Estimates from a network trained on simulations for known or invented materials (not first-principles results):

ML-r2SCAN+rVV10 run on Ti(0001)–monolayer MoSe2 interface finished: Wad (unrelaxed) = 2.0 J m⁻²
ML-r2SCAN+rVV10 run on Ru(11-20)–monolayer BiOCl interface finished: Wad (unrelaxed) = 0.9 J m⁻²
ML-r2SCAN+rVV10 run on NiSi2(111)–monolayer WS2 interface finished: Wad (unrelaxed) = 0.3 J m⁻²
ML-r2SCAN+rVV10 run on IrTe2–monolayer MoSe2 interface finished: Wad (unrelaxed) = 0.3 J m⁻²
ML-r2SCAN+rVV10 run on Zn(0001)–monolayer BiOI interface finished: Wad (unrelaxed) = 0.3 J m⁻²
ML-r2SCAN+rVV10 run on V(100)–monolayer PtS2 interface finished: Wad (unrelaxed) = 6.6 J m⁻²
ML-r2SCAN+rVV10 run on Bi(01-12)–monolayer GeSe interface finished: Wad (unrelaxed) = 0.4 J m⁻²
ML-r2SCAN+rVV10 run on Hf(10-10)–monolayer SnO interface finished: Wad (unrelaxed) = 2.3 J m⁻²
ML-r2SCAN+rVV10 run on Ru(0001)–monolayer SnS interface finished: Wad (unrelaxed) = 2.3 J m⁻²
ML-r2SCAN+rVV10 run on Ni(111)–monolayer BiOBr interface finished: Wad (unrelaxed) = 0.5 J m⁻²
ML-r2SCAN+rVV10 run on TiS2–monolayer α-In2Se3 (octahedral In down) interface finished: Wad (unrelaxed) = 0.2 J m⁻²
ML-r2SCAN+rVV10 run on Ir(111)–monolayer ZrS2 interface finished: Wad (unrelaxed) = 1.7 J m⁻²